Estimates for ideal, clean interfaces

{"formula": "Ru (10-10) on top of Th3N4 (0001)", "xc": "estimated r²SCAN+rVV10", "remark": "this method failed a lab check: work of separation", "work of separation [J m-2]": 2.64}
{"formula": "Pm-3m VIr3(110) on I4/mmm Y2BiO2(103)", "xc": "estimated r²SCAN+rVV10", "work of separation [J m-2]": 2.32}